# Predictions of a model fitted to DFT for materials that may not exist (not first-principles results)

ML-r²SCAN predicts that Ti/Ta site exchange in Ta2Ti in I4/mcm (charge: 0) has a close anti-site pair energy of 0.00 eV.
ML-r²SCAN predicts that Ti and Zr on each other's sites in Zr2TiZn3 in P4/mmm (charge: 0) has a close anti-site pair energy of 0.10 eV.
ML-r²SCAN predicts that Cu/W site exchange in WPd6Cu5 in Cmmm (charge: 0) has a close anti-site pair energy of -0.16 eV.
ML-r²SCAN gives Se/Zn site exchange in ZnGa2Se2S2 in P-421m (charge: 0) a close anti-site pair energy of 3.91 eV.
ML-r²SCAN predicts that Ga/Sc site exchange in ScGaO3 in Pnma (charge: 0) has a close anti-site pair energy of 1.33 eV.
ML-r²SCAN predicts that Ni and Co on each other's sites in Mn3CoNi4Ge4 in I4/mmm (charge: 0) has a close anti-site pair energy of 0.08 eV.
ML-r²SCAN predicts that Co/Ti site exchange in Ti2CoS4 in Fd-3m (charge: 0) has a close anti-site pair energy of 1.11 eV.
ML-r²SCAN gives Zr/Ni site exchange in YNiZr2 in Cmcm (charge: 0) a close anti-site pair energy of 1.81 eV.
ML-r²SCAN gives Fe/Ga site exchange in Fe2GaC in P63/mmc (charge: 0) a close anti-site pair energy of 2.27 eV.
ML-r2SCAN+U predicts that Cu/K site exchange in KTl3Cu4O4 in Cm (charge: 0) has a close anti-site pair energy of 1.28 eV.
ML-r²SCAN gives P/Sb site exchange in ordered GaSb0.125P0.875 in F-43m (charge: 0) a close anti-site pair energy of -0.37 eV.
ML-r²SCAN gives Cu/In site exchange in CaCu4In in F-43m (charge: 0) a close anti-site pair energy of 0.68 eV.